Estimates, from a fitted model

For each compound: ML-estimated bandgap [eV]; ML-estimated Debye temperature θ_D [K]; ML-estimated highest phonon frequency [cm-1]; ML-estimated enthalpy of formation [eV per atom]; ML-estimated low-frequency dielectric constant
europium iridium indium silicide EuIr4In2Si4: 0.31 299 460 -0.72 29.4
Cd2Ge0.5Sn0.5Se4: 1.67 186 280 -0.57 11.0
Rb3Te3Si: 2.42 133 360 -0.99 7.6
Zn0.7S0.85Ga0.15P0.3: 2.37 326 450 -0.81 9.8
Ca1.98Cu0.02H2S2O7: 4.86 399 2100 -2.03 6.7
AgCu2AsSe4: 0.68 216 250 -0.15 14.8
Gd(LiS)3: 3.47 372 400 -1.83 13.4
Ba2Gd0.94Ho0.06InTe5: 1.37 166 190 -1.47 15.8
Pr2S2Te: 2.24 231 270 -2.21 16.9
CaZrK0.05Rb0.95F7: 8.64 308 610 -3.92 7.4
cerium zirconium sulfide Ce2ZrS5: 1.43 306 340 -2.22 23.7
TlEr0.6Eu0.4Se2: 1.11 167 190 -1.42 22.3
MgH5IO3: 5.19 270 3500 -1.33 5.5
copper iron oxide Cu0.97Fe0.03O: 1.49 341 570 -0.81 12.5
nickel cobalt gallium sulfide Ni0.92Co0.08Ga2S4: 1.54 281 450 -0.84 9.7
NiSe0.9S0.1: 0.17 295 280 -0.40 18.4